ML-r2SCAN gives AuZnP<sub>2</sub> (space group Pmmm) an Im ε<sub>inter</sub> at ħω = 1.5 eV of 6.6.